Machine-learning estimates, not calculations

formula  symmetry  system  method  result
monoclinic HfO2  P21/c  N on O's site next to interstitial Ni  ML-HSE  binding energy of the complex (N_O (q = +4) + Ni_i (q = +2) ⇌ (N_O-Ni_i) (q = +6), isolated defects minus complex) -1.4 eV
diamond cubic Si  Fd-3m  Cr on Si's site next to interstitial C  ML-predicted HSE  binding energy of the complex (Fermi energy at the conduction band edge, isolated defects minus complex) 1.19 eV
hexagonal lanthanum oxide  P-3m1, no. 164  S–vacancy complex (S_O–Va_La)  ML-predicted HSE  binding energy of the complex (S_O (q = +2) + Va_La (q = -1) ⇌ (S_O-Va_La) (q = +1), isolated defects minus complex) 4.57 eV
4H-silicon carbide  -  Cl–N complex (Cl_C–N_i)  ML-HSE  binding energy of the complex (Cl_C (q = +2) + N_i (q = -1) ⇌ (Cl_C-N_i) (q = +1), isolated defects minus complex) 2.05 eV
InGaZnO4  P2/m  Y on In's site next to Zn on Ga's site, an ordered alloy  ML-HSE  binding energy of the complex (neutral pair from neutral constituents, isolated defects minus complex) 0.06 eV
cubic indium oxide  -  Al–Ni complex (Al_In–Ni_i)  ML-HSE  binding energy of the complex (Al_In (q = 0) + Ni_i (q = +2) ⇌ (Al_In-Ni_i) (q = +2), isolated defects minus complex) 0.45 eV
w-aluminum nitride  -  Si–vacancy complex (Si_N–Va_N)  surrogate HSE  binding energy of the complex (Fermi energy at the conduction band edge, isolated defects minus complex) 0.53 eV
wurtzite GaN  P63mc  Sc on Ga's site next to Se on N's site  ML-HSE  binding energy of the complex (neutral pair from neutral constituents, isolated defects minus complex) -0.03 eV